compound	method	remark	Φ_Bn [eV]
NbB on F-terminated diamond(001)	ML-r²SCAN with HSE06 band edges	this method failed a lab check	0.9
strontium/α-Ga2O3(11-20) stack	ML-r²SCAN with HSE06 band edges	this method failed a lab check	0.1
MoRh3 on diamond(110)	ML-r²SCAN with HSE06 band edges	this method failed a lab check	4.3
ScRh/indium phosphide (110) stack	ML-r²SCAN with HSE06 band edges	this method failed a lab check	0.2